* ZrAgNa2F8 in Cmmm: ML-r2SCAN effective mass of a hole (m*_h) 11.8 m0
* MnNaCsBr4 in P21/m: ML-r²SCAN+U+rVV10 effective mass of a hole (m*_h) 2.15 m0